Estimates, from a fitted model

Columns: ML-estimated temperature of fusion [K]; ML-estimated Debye θ [K]; ML-estimated maximum zone-centre phonon frequency [cm⁻¹]; ML-estimated volume per atom [Å³]
Al2Rh [P6/mmm], 1701 468 380 14.83
Na0.84Fe0.3Cu0.7, 602 208 274 21.8
fluorine, 78.0 157 1108 15.15
MnAgSb, 1020 195 178 21.4
SrSiGa2S6, 1287 298 550 22.0
MgHfO3, 2440 529 715 11.13
Sr2Ca(BO3)2, 1704 443 1278 12.66
LiCaCl3, 818 295 302 22.7
K5Sn4Cl15, 571 175 248 29.8
PtFeP, 1324 303 409 13.22
BaO4Tm2, 2382 376 602 15.23
YbSrC4N7, 1244 365 2239 13.73
Na2NiF4, 1182 450 511 11.99
YGaPt, 1790 235 209 19.34
Sn4PbTe3, 770 170 99.0 31.2
ErTi2, 1608 258 224 21.4